formula & symmetry & case & method & remark & result \\
\hline
amorphous Y55Si26Mg19 oxide & - & - & an ML model of a learned potential & - & specific mass 4.25 g/cm³ \\
Al4 Cu1 In1 S8 & R3m & Al monovacancy (V_Al) & ML-r²SCAN with HSE06 band edges & further charges may be stable & (0/-1) charge transition level above the VBM 0.33 eV \\
Y5Cu2Ga2 & R32 & - & ML-r²SCAN & - & predicted VBM–CBM gap 0.00 eV \\
As1 Cu1 Se1 & Pnma & - & ML-r²SCAN+rVV10 & - & ΔEf -0.15 eV/atom \\
(100)-oriented Fe1 Ga2 S5 surface & Pmn21 & - & ML-r²SCAN & - & ionization energy 5.75 eV \\
Sr6In3Sn5Ge4Au & P21/m & - & ML-r²SCAN & - & ΔEf -0.57 eV/atom \\
GaY gate on a-Al2O3 & - & - & ML-r²SCAN & a learned potential made the glass; this method failed a lab check & WF_eff 3.41 eV \\
Ba2NiMnAl2O8 & P21/c & (112) surface & ML-r²SCAN+U & - & ionization energy 5.16 eV \\